{"compound": "MnNi5Cu2", "space_group": "I4/mmm, #139", "method": "ML-r2SCAN", "interband ε2 (0.5 eV)": 59}
{"compound": "CdZn4Te4S", "space_group": "I-4, #82", "method": "ML-r2SCAN+rVV10", "estimated least direct gap slope with log volume [eV]": -4.2}